Estimates for ideal, clean interfaces

When Pd$_{3}$Te$_{2}$ (010) on tetragonal MoO$_{2}$ (001) is calculated with surrogate r2SCAN+rVV10, the ideal work of separation (W$_{sep}$) is 1.32 J/m^2.
When Ta$_{3}$B$_{2}$ (100) on InTe (111) is calculated with surrogate r2SCAN+rVV10, the ideal work of separation (W$_{sep}$) is 2.15 J/m^2.
When IrGe (001) on monoclinic HfZrO$_{4}$ (001) [ferroelectric hafnia (100)] is calculated with surrogate r2SCAN+rVV10 (remark: this method failed a lab check: work of separation), the ideal work of separation (W$_{sep}$) is 1.04 J/m^2.
When Fm-3m HoAs(100) on Im-3m Ir3Ge7(100) is calculated with surrogate r2SCAN+rVV10, the ideal work of separation (W$_{sep}$) is 1.52 J/m^2.
When Zr$_{5}$Si$_{3}$ (0001) on FeCo (110) is calculated with surrogate r2SCAN+rVV10, the ideal work of separation (W$_{sep}$) is 3.81 J/m^2.
We ran surrogate r2SCAN+rVV10 on HfH$_{2}$ (112) on HoTl (100) and found that its ideal work of separation (W$_{sep}$) is 2.34 J/m^2.
We ran surrogate r2SCAN+rVV10 on Fm-3m TiN(100) on I4/mmm In(001) and found that its ideal work of separation (W$_{sep}$) is 0.9 J/m^2.
We ran surrogate r2SCAN+rVV10 on ZnF$_{2}$ (101) on Li$_{2}$O (111) and found that its ideal work of separation (W$_{sep}$) is 0.62 J/m^2.
We ran surrogate r2SCAN+rVV10 on Ag$_{3}$AsS$_{4}$ (110) on HgCdO$_{2}$ (100) and found that its ideal work of separation (W$_{sep}$) is 0.53 J/m^2.
We ran surrogate r2SCAN+rVV10 on Tl (0001) on top of C-ended tungsten carbide-type WC (0001) (remark: this method has passed no lab check, and failed one on pairs that react) and found that its separation work is 2.02 J/m^2.
When Fe (110) on top of Fe2P-type Pd$_{2}$Si (10$\bar{1}$1) is calculated with surrogate r2SCAN+rVV10 (remark: this method has passed no lab check, and failed one on pairs that react), the separation work is 3.3 J/m^2.
When ScAs (100) on AgCuS (010) is calculated with surrogate r2SCAN+rVV10 (remark: this method failed a lab check: work of separation), the ideal work of separation (W$_{sep}$) is 1.06 J/m^2.
When PdCoO$_{2}$ (0001) on ScGe (010) is calculated with surrogate r2SCAN+rVV10, the ideal work of separation (W$_{sep}$) is 4.59 J/m^2.
When P4/nmm PrOI(001) on Pm-3m BaSnO3(100) is calculated with surrogate r2SCAN+rVV10, the ideal work of separation (W$_{sep}$) is 0.37 J/m^2.
When TaAs (101) on Ga (001) is calculated with surrogate r2SCAN+rVV10, the ideal work of separation (W$_{sep}$) is 1.85 J/m^2.
We ran surrogate r2SCAN+rVV10 on 4H SiC (0001)A on B$_{6}$P (01$\bar{1}$2) and found that its ideal work of separation (W$_{sep}$) is 3.97 J/m^2.